Estimated by a model fitted to DFT

estimated r2SCAN+rVV10 run on oP10-CrB4 (100) on top of orthorhombic IrGe (011) finished: work of interfacial separation = 4.1 J/m^2
estimated r2SCAN+rVV10 run on MgCu2-type ScNi2 (111) on top of trigonal Ta2C (0001) finished: work of interfacial separation = 5.19 J/m^2
estimated r2SCAN+rVV10 run on cubic LaSn3 (111) on top of cubic Mo3Si (100) finished: work of interfacial separation = 2.73 J/m^2
estimated r2SCAN+rVV10 run on rhombohedral Cs2O (10-14) on top of cubic K2Se (110) finished: work of interfacial separation = 0.41 J/m^2
estimated r2SCAN+rVV10 run on tetragonal ZrAl3 (001) on top of cubic YZn (100) finished: work of interfacial separation = 2.72 J/m^2
estimated r2SCAN+rVV10 run on rhombohedral double perovskite Ba2BiSbO6 (10-14) on top of tetragonal AlInAs2 (100) [zincblende (110)] finished: work of interfacial separation = 1.65 J/m^2
estimated r2SCAN+rVV10 run on orthorhombic Ca2Ge (011) on top of β-BaCu4S3 (010) finished: work of interfacial separation = 1.09 J/m^2
estimated r2SCAN+rVV10 run on face-centered cubic Pd (100) on top of tetragonal Ni3P (100) finished: work of interfacial separation = 3.57 J/m^2
estimated r2SCAN+rVV10 run on Pu2C3-type Y2C3 (110) on top of orthorhombic CaBr2 (010) (remark: this method failed a lab check: work of separation) finished: work of interfacial separation = 0.73 J/m^2
estimated r2SCAN+rVV10 run on B2 TmTl (111) on top of tetragonal GeO2 (101) (remark: this method failed a lab check: work of separation) finished: work of interfacial separation = 3.06 J/m^2
estimated r2SCAN+rVV10 run on cubic GaP (111)B on top of rhombohedral CdCl2 (0001) finished: work of interfacial separation = 0.26 J/m^2
estimated r2SCAN+rVV10 run on CoAl (110) on a LiTaO3 (11−20) substrate (remark: this method failed a lab check: a work of adhesion's change between two substrates) finished: work of separation (WoS) = 1.39 J/m^2